A fitted model's guesses for known or invented materials (not simulated directly)

We ran ML-r2SCAN+U on WCoLaO6 in P312 and found that its stiffness matrix element C12 is 140 GPa.

We ran ML-DFT (r2SCAN) on RuMo4Nb5 in P4/mmm and found that its stiffness matrix element C12 is 148 GPa.